# Predictions of a model fitted to DFT

## V2C/diamond(111) interface
ML-DFT (r2SCAN) results
interface energy: 3.77 J m-2

## ZnV3O7 [Pnma, No. 62]
ML-DFT (r2SCAN) results
formation enthalpy: -2.43 eV per atom

## junction between KSb0.75Ta0.25O3 and LaSc0.5Al0.5O3 on NdScO3(001)
an ML model of a dielectric-dependent hybrid+SOC results
remark: this method failed a lab check
CBO (LaAl0.5Sc0.5O3 relative to KTa0.25Sb0.75O3): 3.87 eV

## ReI3 [P21/m], Se on I's site
ML-r²SCAN+rVV10 with HSE06 band edges results
remark: further charges may be stable
(1−/0) level relative to the valence band maximum: 0.96 eV